Rough figures, taken from calculations and perturbed at random.

The value we adopt for the approximate HSE binding energy (positive means attraction) for EF at midgap of the Cl_O–Fe_Ga center in β-Ga₂O₃ (C2/m, #12) is 0.4 eV.
The approximate HSE Em (3D) for tin diffusing interstitially in ZnSe (q = 0) is 0.65 eV.
If you need the Em (3D) for silver diffusing interstitially in ordered zinc blende SiGe (q = +1), approximate r²SCAN gives 0.16 eV.
The short answer is that the approximate r²SCAN free energy of solute segregation to grain boundaries for titanium in copper at 900 K is -0.20 eV.
We consider gallium-vacancy-assisted migration of gallium-site iron in GaN (q = -3, unpaired electrons: 5), for which the approximate r²SCAN upper bound on the 3D migration barrier is about 2.21 eV.
For reference, the approximate r²SCAN Em (3D) for Pt migration by the vacancy mechanism in Ir (Fm-3m, fcc, on Ir's site, paired with a vacancy of Ir) is 2.2 eV.
Turning to S solute in hcp Co at 700 K, the approximate r²SCAN segregation energy at the most favorable site amounts to -0.29 eV.
Our approximate HSE estimate of the E_mig within the (0 0 1) plane for Zn migration by the interstitial mechanism in La2O3 (P-3m1, hexagonal, charge +2) (remark: The lowest form's or the saddle's largest moves, in the smaller cell and then in HSE06, add up to over 0.8 Å, so HSE06's value is less sure) is 0.2 eV.
Turning to InAlAs₂(001) with a LaC₂ overlayer (remark: this method failed its lab check), the approximate r²SCAN with HSE06 band edges p-type barrier height amounts to about 1.20 eV.
The entry for the B_Mg–Ga_Mg center in MgO (remark: B_Mg–Ga_Mg(-3) has rearranged away from the named sites; the host may rearrange around B_Mg–Ga_Mg(-3); some electrons of B_Mg–Ga_Mg(-3) may be the host's own; some electrons of B_Mg(-2) may be the host's own) records the approximate HSE binding energy (positive means attraction) for (B_Mg–Ga_Mg)³⁻ formed from B_Mg²⁻ + Ga_Mg⁻ as about 1.5 eV.
If you need the ΔEm ([0 1 0] direction) for antimony diffusing interstitially in θ-Al₂O₃ (q = -1), approximate r²SCAN gives 0.84 eV.
If approximate HSE is used for the Hᵢ–Hᵢ center in wurtzite BeO, the resulting binding energy (positive means attraction) for neutral pair from neutral constituents is about 4.02 eV.
In approximate HSE06 + SOC, the Ev(Al₀.₈₁₂₅Ga₀.₁₈₇₅P) - Ev(AlP) associated with the junction between AlₓGa₁₋ₓP (x = 0.8125) and AlP (substrate: GaP(001)) is 0.27 eV.
In approximate HSE, the ΔEm ([0 0 1] direction) associated with palladium diffusing interstitially in zircon-type HfSiO₄ (q = +2) is 0.86 eV.
The approximate r²SCAN number for the Em (3D) of argon diffusing interstitially in zinc blende BN (q = 0) is about 1.31 eV.
Next is the C_As–Si_In center in CuAu-type InGaAs₂ (ordered arrangement of the alloy atoms) (remark: C_As–Si_In(0) can rearrange into a lower defect), where approximate HSE puts the binding energy (positive means attraction) for neutral pair from neutral constituents at about 1.08 eV.
The table lists the approximate r²SCAN metastable (3-/2-) level relative to the valence band maximum for Ga on Hf's site next to Sc on Hf's site in HfZrO4 (Pc, an ordered alloy) as 5.43 eV.
For a Σ13(510) molybdenum grain boundary decorated with one sulfur atom in each of interstitial voids 1 and 2, the average segregation energy per defect expected from approximate LDA (VASP, on a learned potential's structure) is about -2.36 eV.
